CaO₂ in P-3m1 / ML-r2SCAN meta-GGA / formation energy per atom: -1.99 eV per atom
CaPdF4 in P21/c / ML-r2SCAN meta-GGA / formation energy per atom: -2.80 eV per atom